Neural-network predictions (not calculations)

With ML-r2SCAN meta-GGA, we obtain for DyVO4 in I41/a (remark: without LO-TO splitting) a top zone-centre optical mode of 866 1/cm.
With ML-r2SCAN and r2SCAN+rVV10, we obtain for rhombohedral Na2VCl6 in R-3 a static relative permittivity of 9.
Calculations on the Hf(0001)/1L MoSe2 contact with ML-r2SCAN+rVV10 with HSE06 band edges (remark: this method failed a lab check) yield an n-SBH of 0.8 eV.
With ML-HSE06 hybrid DFT, we obtain for monoclinic CrSn2F6 in C2/c a predicted band gap of 3.4 eV.
With ML-r2SCAN+rVV10, we obtain for triclinic C24H26N4O4 in P-1 a CBM effective mass of 6 m_e.
With ML-r2SCAN meta-GGA, we obtain for the (111) surface of monoclinic Bi2O2(SO4) in C2/c an E_surf of 0.5 J/m^2.
Calculations on ZrSi2 on InP(001) with ML-r2SCAN meta-GGA yield an interfacial energy per unit area (γ_int) of -0.2 J/m^2.
Calculations on tetragonal Sc24Ta8TiMo3 in P4mm with ML-r2SCAN meta-GGA yield a ΔEf of 0.1 eV per atom.
With ML-r2SCAN+rVV10 with HSE06 band edges, we obtain for Ge2ON2(110) on a cubic CdSe(110) substrate a valence-band offset (Ge2ON2 minus CdSe) of -1.4 eV.
With ML-HSE06+SOC, we obtain for a Mg0.8125Hg0.1875Te/Hg0.375Cd0.625S0.25Te0.75 heterostructure on Zn0.125Cd0.875Te(001) (remark: this method failed a lab check) a valence-band offset (Hg0.1875Mg0.8125Te minus Hg0.375Cd0.625S0.25Te0.75) of -0.5 eV.
With ML-r2SCAN+rVV10, we obtain for a (001)-oriented tetragonal VSb3Br4Cl12F4 surface in P4/nmm an E_surf of 0.1 J/m^2.
Calculations on CuZn(110) deposited on Ta2O5(100) with ML-r2SCAN+rVV10 with HSE06 band edges yield an n-SBH of 0.6 eV.
Calculations on a (001)-oriented orthorhombic Ti4AlSi7 surface in Pmm2 with ML-DFT (PBEsol) yield a vacuum work function of 4.3 eV.
With ML-r2SCAN+D3, we obtain for a-Ga–Ge–S (12 at.% Ga, 21 at.% Ge and 67 at.% S) (remark: a learned potential made the glass) a predicted gap without tail states of 2.2 eV.
Calculations on monoclinic Mo(PO4)F in C2/c with ML-r2SCAN+U and HSE06 yield an ion-clamped dielectric constant of 3.3.
Calculations on the (10-12) surface of RbYCr2O8 in P-3m1 (from the bulk band edges) with ML-HSE06 hybrid DFT yield an ionization energy of 8.6 eV.
Calculations on the (101) surface of YMn2B2 in I4/mmm with ML-r2SCAN meta-GGA yield an E_surf of 2.2 J/m^2.
With ML-HSE06+D3, we obtain for triclinic Pd8SnS15O40 in P1 a predicted band gap of 2.3 eV.
Calculations on a SrSnO3/Na0.5Ag0.5Nb0.25Sb0.75O3 heterostructure on SrTiO3(001) with an ML model of a dielectric-dependent hybrid+SOC (remark: this method failed a lab check) yield a valence-band offset (SrSnO3 minus Na0.5Ag0.5Nb0.25Sb0.75O3) of -1.0 eV.
Calculations on amorphous Al oxynitride with 24% N with ML-r2SCAN with HSE06's shift (remark: a learned potential made the glass; this method failed a lab check) yield a predicted Tauc optical gap of 4.6 eV.
With ML-r2SCAN+U, we obtain for cubic Sr3Ta4O12 in Im-3m a shear modulus of 115 GPa.
With ML-r2SCAN meta-GGA, we obtain for a (0001)-oriented trigonal ScMgPd2Ga2 surface in P-3m1 a vacuum work function of 3.3 eV.
Calculations on LaMg4Zn2 in Cmmm with ML-r2SCAN meta-GGA yield a bulk modulus B of 49 GPa.
Calculations on a HfMo2(100)/Zr2Si(211) stack with ML-r2SCAN+rVV10 (remark: this method failed a lab check) yield a separation work of 4.3 J/m^2.
With ML-r2SCAN meta-GGA, we obtain for amorphous Al79Ta14Sc7 oxide (remark: a learned potential made the glass) a formation energy of -3.1 eV per atom.
With ML-r2SCAN+rVV10 with HSE06 band edges, we obtain for the Fe(110)/1L WSSe (S side down) contact (remark: this method failed a lab check) an n-SBH of 0.6 eV.
Calculations on monolayer WSe2 on VN(100) with ML-r2SCAN+rVV10 yield an ideal work of separation (unrelaxed) of 0.5 J/m^2.
With ML-r2SCAN with hybrid band edges, we obtain for an a-Y2Ge2O7 gate dielectric on 4H-SiC (remark: a learned potential made the glass; this method failed a lab check) a conduction band discontinuity (barrier for electrons) of 0.2 eV.
Calculations on P-43n Ag3PO4(110) on P-4m2 CdZnTe2(100) [zincblende (110)] with ML-r2SCAN+rVV10 (remark: this method failed a lab check) yield a separation work of 0.9 J/m^2.
Calculations on monoclinic Sc28MnCuS9 in Cc with ML-r2SCAN meta-GGA yield a bulk resistivity at room temperature of 218 micro-ohm cm.
Calculations on triclinic Li2Mn4Fe3AsO14 in P1 with ML-r2SCAN+rVV10 yield a CBM effective mass of 3 m_e.
Calculations on a Pb0.5Sr0.5TiO3/Pb0.5Sr0.5HfO3 heterostructure on KNbO3(001) with an ML model of a dielectric-dependent hybrid+SOC (remark: this method failed a lab check) yield a conduction-band offset (Sr0.5Pb0.5HfO3 minus Sr0.5Pb0.5TiO3) of 1.1 eV.